Estimates, from a fitted model

For each compound: ML-estimated static dielectric constant ε_s; ML-estimated mean atomic volume [Å³]; ML-estimated band gap [eV]
SmV₂AgO₇ is 12.8, 14.13, 2.39
AlCrO₃ (Pnma) is 13.6, 8.93, 3.62
Ba₂TbCe₀.₀₁₈Ta₀.₀₈Nb₀.₉₂O₆.₀₄ is 40.8, 15.19, 3.73
BiCuO3 is 21.4, 13.21, 1.14
Zn₀.₁CuNi₁.₉P₂O₈ is 6.9, 10.67, 3.07
Ba₃SrNb₂S₉ is 28.2, 26.2, 1.75
BaZrGe₂.₂Si₀.₈O₉ is 10.1, 14.80, 5.34
CaW₀.₈₅Mo₀.₁₅O₄ is 10.8, 12.98, 4.45
TaMn2AlO6 is 19.0, 10.73, 3.41
Rb₂Mo₃TeO₁₃ is 14.5, 15.68, 2.93
LaSnVS₆ is 16.8, 23.0, 1.19
FeBi(SeS₃)₃ is 12.2, 24.8, 1.23
Ba₂InNb₀.₁₆P₀.₈₄Gd₀.₀₃₆O₆.₀₅₄ is 17.0, 14.27, 4.04
ErCaGaO₄ is 12.7, 13.66, 5.13
CsAlW₃O₈ is 12.1, 12.97, 1.40
Mg₀.₉₁Ni₀.₀₉O is 9.5, 9.32, 5.12
Ba₂InNbW₀.₀₁₇Mo₀.₀₀₃O₆.₀₆ is 30.7, 14.17, 3.56
SmErO3 is 21.0, 14.22, 5.36
Ba₂PtTi₂O₇ is 26.7, 14.48, 2.40
SrCe₀.₇Zr₀.₃N₂ is 32.5, 16.53, 1.89
Y₂MnO₄ is 11.9, 13.93, 3.77
CsZnF₃ (cesium zinc trifluoride) is 8.3, 17.15, 7.74
Nd₂MgSnO₆ is 17.7, 12.58, 4.78
Sr2YNb0.8Bi0.2La0.036O6.054 is 28.5, 14.27, 3.44
PbSn0.17Ti0.83O3 (P4mm) is 197, 13.03, 3.72
BaZr₀.₉₃Ti₀.₀₇O₃ is 59, 14.55, 4.22
Si₃Se₂₁Hg₁₂Mo is 19.3, 26.1, 1.38
Zn₀.₈₉₃Ca₀.₀₄₇Fe₀.₀₁Cr₀.₀₅O is 9.5, 12.22, 3.29
Zr₃NiO₇ is 20.2, 11.57, 3.44
BaSn₃IrF₁₂ is 9.7, 16.10, 3.68
Ba₃P₂(GeO₄)₄ is 8.9, 14.49, 5.39
Ti₀.₁₅Zr₀.₂₅Sn₀.₂₅Hf₀.₂₅Mo₀.₁O₂ is 31.0, 11.54, 2.97